# A fitted model's guesses for real and hypothetical materials (not calculations)

## monoclinic Gd₃Nb₂AgO₁₀ [C2]
ML-B3LYP results
ion-clamped dielectric constant: 4.3

## PbCu15ZnGa8Al7B32 [P-4], (001) surface
ML-r2SCAN meta-GGA results
E_surf: 1.3 J m⁻²

## tetragonal Rb₂ZnGeS₄ [I4̄2m]
ML-HSE06 hybrid DFT results
estimated Eg: 3.7 eV

## tetragonal Zr₃IrVO₅ [P4/nmm], (203) face
ML-r2SCAN meta-GGA results
E_surf: 1.5 J m⁻²